H in an interstitial position (Hᵢ) in SrP₁₀ (No. 36) (in the growth environment that most promotes this defect) was studied in ML-r²SCAN with HSE06 band edges (remark: further charges may be stable), where its midgap formation energy equals 0.98 eV.
Within an ML model of a dielectric-dependent hybrid with spin–orbit coupling, the SrHfO₃/LaScO₃ interface, pseudomorphic on GdScO₃(001) (remark: this method failed a lab check) is found to have a valence band offset of SrHfO₃ with respect to LaScO₃ of -0.54 eV.
amorphous HfO₂ with a largely disordered NbTl overlayer was studied in ML-r2SCAN meta-GGA (remark: a learned potential made the glass; this method failed a lab check), where its metal gate effective work function equals 3.90 eV.
Within ML-r2SCAN meta-GGA, Rb₂Ag₂USe₄ (No. 12) is found to have a ΔHf of -1.18 eV/atom.
Within ML-r²SCAN+rVV10, amorphous Te49Al20Co17P14 oxide (remark: a learned potential made the glass) is found to have a tensile modulus of 55 GPa.
A neutral O vacancy in ZnSc2O4 (Fd-3m) (O-rich) was studied in ML-r2SCAN meta-GGA, where its E_f equals 5.86 eV.
A neutral O vacancy (V_O) in RbSn₇Zr₈O₂₄ (No. 12) (in the oxygen-rich limit) was studied in ML-r2SCAN meta-GGA, where its E_f equals 4.39 eV.
amorphous Si₀.₈₆Zr₀.₁₄OxNy (N/(N+O) = 0.09) was studied in ML-r²SCAN with HSE06's shift (remark: a learned potential made the glass; this method failed a lab check), where its estimated optical band gap (Tauc) equals 5.21 eV.
Within ML-r2SCAN meta-GGA, Ag3Mg2TiSe6 (C2/m) is found to have a ΔHf of -0.80 eV/atom.
F-43m LiAlGe(110) on F-43m BP(110) was studied in ML-r²SCAN+rVV10 with HSE06 band edges, where its valence band offset of LiAlGe with respect to BP equals 0.72 eV.
amorphous Sn₀.₂₅Se₀.₇₅ was studied in ML-r²SCAN+rVV10 (remark: a learned potential made the glass), where its density equals 4.77 g/cm^3.
The (10-1) surface of V2O3(SO4)2 (C2) was studied in ML-RPBE, where its hydrogen adsorption energy calculated with the RPBE functional equals -0.97 eV.
Ge(110) with a Zr₂Ni overlayer was studied in ML-r2SCAN meta-GGA, where its interfacial energy equals -0.59 J m-2.
Within ML-r2SCAN meta-GGA, a dilute O solute in Sn (I41/amd) is found to have a dissolution energy from the elemental solute of -0.75 eV.
Ca₄Ti₂PCl₉ (No. 12) was studied in ML-r²SCANh, where its static dielectric constant ε0 equals 6.7.
Within ML-r²SCAN+rVV10 with HSE06 band edges, CuZn(110) bonded to LaScO₃(001) is found to have an n-SBH of 2.51 eV.
a (001)-oriented CaY₂Ag surface (No. 99) was studied in ML-r2SCAN meta-GGA, where its work function equals 3.00 eV.
Within ML-r2SCAN meta-GGA, a (112̄1)-oriented GaWZn surface (No. 189) is found to have a surface energy γ of 1.46 J m-2.
a (401̄)-oriented MnSnI₄ surface (No. 12) was studied in ML-r2SCAN meta-GGA, where its surface energy γ equals 0.08 J m-2.
Within ML-r2SCAN meta-GGA, Pr₄N₂Se₃ (No. 15) is found to have a static dielectric constant ε0 of 19.9.
K2BiNbO6 (R3) was studied in ML-r2SCAN meta-GGA, where its electron effective mass m* equals 0.83 m0.
Within ML-HSE06 with spin–orbit coupling, the GaSb/AlₓIn₁₋ₓSb (x = 0.0625) interface, pseudomorphic on GaSb(001) (remark: this method failed a lab check) is found to have a conduction band offset of Al₀.₀₆₂₅In₀.₉₃₇₅Sb with respect to GaSb of -0.08 eV.
1L-MoS₂ with an amorphous HfₓTi₁₋ₓO₂ (x = 0.7) overlayer was studied in ML-r²SCAN with hybrid band edges (remark: a learned potential made the glass; this method failed a lab check), where its conduction band offset (Hf₀.₇Ti₀.₃O₂ relative to MoS₂) equals 1.52 eV.
Y₂SBr₄ (No. 15) was studied in ML-HSE06 hybrid DFT, where its optical permittivity ε_opt equals 3.90.
Within ML-r²SCAN+rVV10, a WSi₂(110) contact to 1L-MoS₂ is found to have a work of adhesion W_adh for rigid separation of 0.95 J m-2.
A dilute solid solution of rhodium in V (vanadium) (No. 229) was studied in ML-r2SCAN meta-GGA, where its dissolution energy from the elemental solute equals -1.70 eV.
TeSO₅ (No. 2) was studied in ML-r²SCAN and r²SCAN+rVV10, where its optical permittivity ε_opt equals 3.66.
C₉H₉MnN₄O (No. 2) was studied in ML-r²SCAN+rVV10, where its ΔHf equals -0.07 eV/atom.
Rb₂Th₃Te₆ (No. 12) was studied in ML-r2SCAN meta-GGA, where its room-temperature resistivity equals 209 μΩ-cm.
Within ML-HSE06 on a learned potential's paths, Ga migration by the vacancy mechanism in Ga2(CN2)3 (R-3c) (charge: 3, path: the easiest) is found to have a migration barrier of 1.49 eV.
Within ML-r²SCAN with HSE06 band edges, N on Se's site in CuBSeS (Cc) (in the growth that favours it most) (remark: further charges may be stable) is found to have a midgap formation energy of 2.18 eV.
Within ML-r2SCAN meta-GGA, a (111)-oriented Zn₃₆OsSi₂₃ surface (No. 25) is found to have a surface energy γ of 0.81 J m-2.